Estimates from a network trained on simulations for known or invented materials (not first-principles results):

We ran ML-r²SCAN on (Al,Nd)Ox-inserted amorphous SiO2/HfO2 (inserted cations: 75% Al, 25% Nd) (remark: a learned potential made the glass; this method failed a lab check; the HfO2 is largely crystalline) and found that its threshold voltage shift ΔVth is -0.125 V. We ran ML-DD-RSH-CAM on the point defect Mo_Nb in NbCu3Te4 [P-43m, No. 215] (remark: further charges may be stable) and found that its transition level ε(0/-) measured from the VBM is 1.31 eV. We ran ML-r2SCAN with HSE06 band edges on the point defect Pb_Be in Be3Ac4O9 [I213, No. 199] (remark: further charges may be stable) and found that its transition level ε(0/-) measured from the VBM is 4.15 eV. We ran ML-r²SCAN on Pt2NiSb3 [P63/mmc, No. 194] and found that its elastic shear modulus is 40.5 GPa. When Ni13Tc3Zr6Si7 [R3m, No. 160] is calculated with ML-r²SCAN, the formation energy from the elements is -0.67 eV per atom. When GaAs0.1875Sb0.8125/In0.375Al0.625As0.875Sb0.125 on GaAs(110) is calculated with ML-HSE06 + spin-orbit coupling (remark: this method failed a lab check), the VBO (GaAs0.1875Sb0.8125 relative to In0.375Al0.625As0.875Sb0.125) is 0.90 eV. When InAs/In0.25Al0.75As0.125Sb0.875 on InP(001) is calculated with ML-HSE06 + spin-orbit coupling (remark: this method failed a lab check), the CBO (In0.25Al0.75As0.125Sb0.875 relative to InAs) is 1.06 eV. When In0.375Al0.1875Ga0.4375As/AlAs0.9375P0.0625 on InP(001) is calculated with ML-HSE06 + spin-orbit coupling (remark: this method failed a lab check), the CBO (AlAs0.9375P0.0625 relative to In0.375Al0.1875Ga0.4375As) is 0.34 eV. When the (100) surface of K2Mg(CO3)2·4H2O [P21/c] (from the bulk band edges) is calculated with ML-r2SCAN+rVV10, the VBM depth below vacuum is 5.80 eV. When a CrSi/AlP(001) Schottky contact is calculated with ML-r²SCAN, the interface energy is 1.80 J/m^2. We ran ML-r2SCAN+rVV10 with HSE06 band edges on a film of CuAu(101) on YVO4(110) (zircon type) and found that its Schottky barrier to the conduction band is 0.45 eV. We ran ML-r2SCAN+rVV10 on bilayer FeAsS3 (remark: this method failed a lab check) and found that its work of separation is 0.290 J/m^2.